Neural-network predictions for possibly hypothetical materials

cubic HoNiSb(110) deposited on tetragonal CaWO$_{4}$(001) / ML-r²SCAN+rVV10 with HSE06 band edges (remark: 4f levels left out) / valence offset (film less substrate) 4.78 eV
orthorhombic K$_{2}$Se$_{3}$(010) deposited on orthorhombic CdP$_{2}$(100) / ML-r²SCAN+rVV10 with HSE06 band edges / valence offset (film less substrate) -0.55 eV
cubic ZrO$_{2}$(110) deposited on YAgO$_{2}$(10$\bar{1}$0) (P6$_{3}$/mmc) / ML-r²SCAN+rVV10 with HSE06 band edges / valence offset (film less substrate) -0.78 eV
Fm-3m SrO(100) on I4/mmm Dy2O2Te(103) / ML-r²SCAN+rVV10 with HSE06 band edges (remark: 4f levels left out) / valence offset (film less substrate) -2.32 eV
cubic Ge(111) deposited on cubic CdSe(110) / ML-r²SCAN+rVV10 with HSE06 band edges / valence offset (film less substrate) 1.46 eV
P21/m HfSe3(001) on F-43m GaP(110) / ML-r²SCAN+rVV10 with HSE06 band edges / valence offset (film less substrate) -0.22 eV
trigonal BaMg$_{2}$Bi$_{2}$(0001) deposited on orthorhombic SrHfO$_{3}$(010) / ML-r²SCAN+rVV10 with HSE06 band edges / valence offset (film less substrate) 4.54 eV
I-4m2 KGa3(110) on F-43m InP(110) / ML-r²SCAN+rVV10 with HSE06 band edges / valence offset (film less substrate) 1.00 eV